Machine-learning estimates.

When the (001) surface plane of PbFCl-type lead fluoride iodide is calculated with ML-r²SCAN, the ionisation energy is 6.76 eV.
When the (102̄) surface plane of SiC₄N₄H₁₀ (P2₁) is calculated with ML-r²SCAN, the ionisation energy is 5.65 eV.
When the (101̄7) surface plane of GeS₄Sn₃ (R3) is calculated with ML-r²SCAN+D4, the ionisation energy is 5.08 eV.
When the (201̄) surface plane of AlS₂ (C2/m) is calculated with ML-r²SCAN+rVV10, the ionisation energy is 6.27 eV.
We ran ML-r²SCAN on the (0001) surface plane of Ca₃GeO (R3̄m) and found that its ionisation energy is 2.69 eV.
When the (100) surface plane of GeSi₅ (Pbam) is calculated with ML-r²SCAN, the ionisation energy is 5.04 eV.
When the (0001) surface of CaSnWO6 (P312) is calculated with ML-r²SCAN, the ionisation energy is 5.89 eV.
We ran ML-r²SCAN on the (210) surface of SrLi2Te2 (Pnma) and found that its ionisation energy is 4.94 eV.
When the (011) surface of BaIBr (Pnma) is calculated with ML-r²SCAN+rVV10, the ionisation energy is 6.61 eV.
When the (011̄2) surface plane of CuGaN₂ (R3̄m) is calculated with ML-r²SCAN, the ionisation energy is 4.80 eV.
We ran ML-r²SCAN+rVV10 on the (0001) surface plane of BaCd₂Sb₂ (P3̄m1) and found that its ionisation energy is 4.51 eV.
We ran ML-r²SCAN on the (110) surface plane of Ba₂O₂SZn (P4/mbm) and found that its ionisation energy is 3.88 eV.
We ran ML-r²SCAN on the (201̄) surface plane of Er₂O₅Sn (C2/m) (remark: 4f levels left out) and found that its ionisation energy is 6.65 eV.
We ran ML-r²SCAN on the (110) surface of Y2(SeTe3)2(SeTe4) (C2/c) and found that its ionisation energy is 5.26 eV.
When the (101̄0) surface plane of NO₅ScY₂Zr (P6̄m2) is calculated with ML-r²SCAN, the ionisation energy is 4.93 eV.
When the (0001) surface plane of ZnO (zinc(II) oxide) (P6₃/mmc) is calculated with ML-r²SCAN, the ionisation energy is 5.70 eV.
We ran ML-r²SCAN on the (112̄0) surface plane of Ba₂O₆RbTa (R3̄) and found that its ionisation energy is 4.65 eV.
We ran ML-r²SCAN on the (101̄0) surface plane of Ca₆CoN₅ (P6₃/mcm) and found that its ionisation energy is 2.55 eV.
When the (101̄1) surface plane of Cs₂HgS₃SeZn₂ (P3̄) is calculated with ML-r²SCAN+rVV10, the ionisation energy is 4.61 eV.
We ran ML-r²SCAN+D4 on the (101) surface of In2GeS4 (Pnma) and found that its ionisation energy is 5.51 eV.
We ran ML-r²SCAN on the (011) surface plane of orthorhombic perovskite neodymium scandium oxide (remark: 4f levels left out) and found that its ionisation energy is 5.25 eV.
We ran ML-r²SCAN on the (121) surface plane of NbO₃Tm (Pnma) (remark: 4f levels left out) and found that its ionisation energy is 3.71 eV.
We ran ML-r²SCAN on the (112) surface plane of MgPo₂Zn (P4̄m2) and found that its ionisation energy is 5.27 eV.
When the (100) surface plane of AsBa₄Li₂O₂Sb (P4/mmm) is calculated with ML-r²SCAN+rVV10, the ionisation energy is 1.98 eV.
When the (101) surface of Ba7Sc4Pb7O20 (Fmm2) is calculated with ML-r²SCAN, the ionisation energy is 4.11 eV.
We ran ML-r²SCAN+rVV10 on the (001) surface plane of Ni₃O₉Y₄ (I4₁/amd) and found that its ionisation energy is 4.22 eV.
We ran ML-r²SCAN+rVV10 on the (120) surface plane of Ag₈Li₂Mg₅Pu₅S₂₀ (I4̄) and found that its ionisation energy is 5.53 eV.
We ran ML-r²SCAN+rVV10 on the (112̄6) surface plane of CaGeS₂ (R3̄m) and found that its ionisation energy is 4.54 eV.
When the (111) surface plane of GaN₄PTi (Pnma) is calculated with ML-GGA-PBEsol, the ionisation energy is 5.47 eV.
We ran ML-r²SCAN on the (01-18) surface of ZnBe12C5N2 (R-3m) and found that its ionisation energy is 3.52 eV.
When the (112̄0) surface plane of BiCs₂RbTe₄ (P6₃mc) is calculated with ML-r²SCAN+rVV10, the ionisation energy is 3.74 eV.
When the (001) surface plane of C₁₃H₁₆N₂O₂S (P1̄) is calculated with ML-r²SCAN+rVV10, the ionisation energy is 5.15 eV.